A machine-learned model estimated all of the following values to approximate the stated functional; they are not calculations or measurements. Some random noise has been added.

Here the pair binding energy (energy of the isolated neutral defects minus that of the neutral pair) for Ca substituting for Si immediately neighbouring the F_i defect in silicon is given by ML-estimated HSE06 as 2.5 eV.
Based on ML-estimated r2SCAN, the relaxed separation work for the Al(111)/antifluorite-type Li2O(111) junction incorporating 1/4 ML of B (remark: not checked against measurements) is estimated at 1.0 J/m2.
With ML-estimated r2SCAN+rVV10, the impurity-modified work of separation for TiN(001) in contact with HfO2(111) (baddeleyite structure) across an interface containing 7.2e14 atoms/cm² of C (remark: this method failed a lab check: a work of adhesion's change between two substrates) is 0.92 J/m2.
Property: neutral binding energy (referenced to the two isolated neutral defects, positive if pairing is favoured); system: a defect pair in zinc-blende GaSb with Ba occupying one Ga site next to substitutional Cl on the Sb site; ML-estimated HSE06 value: 2.2 eV.
The predicted binding energy (separated minus paired, all defects neutral) for a single W interstitial as a nearest neighbour of the C-on-S substitution in zinc-blende ZnS, using ML-estimated HSE06, is about 5.4 eV.
